Neural-network predictions (not simulated directly).

With ML-r2SCAN meta-GGA, we obtain for Hf5RhPb3 in P63/mcm a R(633 nm) of 52 %.
Calculations on Zr5YN6 in C2/m with ML-r2SCAN meta-GGA yield a lightness in the CIE L*a*b* color space of 96.
Calculations on HfV4Ag4Ge3O20 in C2/c with ML-r²SCAN shifted to the HSE06 gap yield an optical absorption edge at 10 μm⁻¹ (direct transitions only) of 3.9 eV.
Calculations on Ti3MoN6 in P-3 with ML-r2SCAN meta-GGA yield a D_calc of 5.0 g cm⁻³.